Output of a DFT surrogate for possibly hypothetical materials (not simulated directly)

We ran ML-r²SCAN on CaLa$_5$ (space group Amm2, #38) and found that its formation energy is 0.03 eV per atom. When Y$_2$MnBBi (space group P2, #3) is calculated with ML-r2SCAN+rVV10, the formation energy is -0.59 eV per atom. We ran ML-r²SCAN on CaPt$_4$In$_6$ (space group P$\bar{6}$m2, #187) and found that its formation energy is -0.67 eV per atom. When C$_6$H$_6$O$_6$U (space group Pnnm, #58) is calculated with ML-r2SCAN+rVV10, the formation energy is -1.04 eV per atom. We ran ML-r2SCAN+U on CaGa2O4 (space group Imma) and found that its formation energy is -2.47 eV per atom. When barium metaniobate (BaNb$_2$O$_6$) (space group P2$_1$/c, #14) is calculated with ML-r2SCANh, the formation energy is -3.15 eV per atom. We ran ML-r2SCAN+U on Sr$_2$CoHfO$_6$ (space group Fm$\bar{3}$m, #225) and found that its formation energy is -2.81 eV per atom. When Rb$_3$NbO$_4$ (space group Pmn2$_1$, #31) is calculated with ML-r2SCAN+U+rVV10, the formation energy is -2.33 eV per atom. We ran ML-r2SCANh on ZnAl$_{14}$P$_{16}$ (space group I$\bar{4}$2m, #121) and found that its formation energy is -0.68 eV per atom. We ran ML-r²SCAN on Bi$_4$O (space group Cmce, #64) and found that its formation energy is -0.32 eV per atom. When MgRuIrSi (space group F$\bar{4}$3m, #216) is calculated with ML-r²SCAN, the formation energy is -0.59 eV per atom. When Hf$_2$W$_4$N$_3$ (space group P4$_2$/mnm, #136) is calculated with ML-r²SCAN, the formation energy is -0.90 eV per atom. When NaRuO4 (space group I41/a) is calculated with ML-r²SCAN, the formation energy is -1.13 eV per atom. We ran ML-r²SCAN on Na4KF5 (space group Cmcm) and found that its formation energy is -2.92 eV per atom. When YSrPd$_2$As$_4$ (space group Amm2, #38) is calculated with ML-r²SCAN, the formation energy is -0.92 eV per atom. We ran ML-r²SCAN on Hf$_6$C$_4$As (space group Cmcm, #63) and found that its formation energy is -1.07 eV per atom.